compound	space group	case	method	remark	result
antimony telluride (Sb$_2$Te$_3$)	R$\bar{3}$m, rhombohedral	F-on-Te substitution	ML-DD-RSH-CAM	further charges may be stable	transition level ε(+/0) measured from the VBM 0.29 eV
a-Si$_{0.63}$La$_{0.22}$Ti$_{0.15}$O$_{1.89}$	-	-	ML-HSE06 hybrid DFT	a learned potential made the glass	estimated bandgap with tail states 4.87 eV
BiCa$_2$SrN$_3$	P2$_1$/m, monoclinic	(001)-oriented surface	ML-BEEF-vdW, on RPBE's structures	-	BEEF-vdW oxygen adsorption energy E$_{ads}$ 0.52 eV
ZnLuSbO	P4/nmm, tetragonal	Sb–Zn exchange defect, charge: 0	ML-r2SCAN meta-GGA	-	energy cost of swapping two nearby atoms 3.32 eV
WTaMn$_2$N$_4$	Pmmn, orthorhombic	(100)-oriented surface	ML-r2SCAN meta-GGA	-	E$_{surf}$ 1.94 J/m^2
Sn$_2$SeO	R3m, rhombohedral	(01$\bar{1}$5)-oriented surface	ML-r2SCAN+rVV10	-	E$_{surf}$ 0.34 J/m^2
H10PbBr2N2Cl2F2	C2/c	-	ML-r2SCAN+rVV10	without LO-TO splitting	highest phonon wavenumber at q = 0 (without LO–TO splitting) 3630 cm⁻¹
BP(001) with a Ti$_3$SiC$_2$ overlayer	-	-	ML-r2SCAN meta-GGA	-	interfacial energy γ -0.27 J/m^2
BaMg2P2	P-3m1	(0001) surface	ML-r2SCAN meta-GGA	-	ionization energy 3.97 eV
amorphous Ni84Si16 oxynitride with 50% N	-	-	ML-r2SCAN+rVV10	a learned potential made the glass	Young's modulus (Y) 114 GPa
Ba2PuGeSe5	Cmc21	-	ML-r2SCAN+rVV10	-	estimated electronic band gap 0.00 eV
Ti$_3$Sb/a-HfO$_2$ stack	-	-	ML-r2SCAN meta-GGA	a learned potential made the glass; this method failed a lab check	effective work function 3.54 eV
Re$_3$Ru$_2$O$_{12}$	Cmm2, orthorhombic	(111)-oriented surface	ML-r2SCAN meta-GGA	-	E$_{surf}$ 1.29 J/m^2
Pb(001)/ZnGa$_2$O$_4$(001) (spinel type)	-	-	ML-r2SCAN+rVV10 with HSE06 band edges	-	n-type SBH 0.70 eV
SrSn$_{0.75}$Zr$_{0.25}$O$_3$–Ba$_{0.5}$Ca$_{0.5}$Hf$_{0.75}$Ge$_{0.25}$O$_3$ heterointerface, (001) orientation, at the in-plane lattice constant of YGa$_{0.75}$Lu$_{0.25}$O$_3$	-	-	an ML model of a dielectric-dependent hybrid + spin-orbit coupling	this method failed a lab check	barrier height for holes going from SrZr$_{0.25}$Sn$_{0.75}$O$_3$ to Ba$_{0.5}$Ca$_{0.5}$Hf$_{0.75}$Ge$_{0.25}$O$_3$ -0.27 eV
β-Al$_{1.25}$In$_{0.25}$Ga$_{0.5}$O$_3$–β-AlGa$_{0.75}$In$_{0.25}$O$_3$ heterointerface, (010) orientation, at the in-plane lattice constant of β-Al$_{0.5}$Ga$_{1.5}$O$_3$	-	-	an ML model of a dielectric-dependent hybrid + spin-orbit coupling	this method failed a lab check	barrier height for electrons going from β-Al$_{1.25}$In$_{0.25}$Ga$_{0.5}$O$_3$ to β-AlIn$_{0.25}$Ga$_{0.75}$O$_3$ -0.14 eV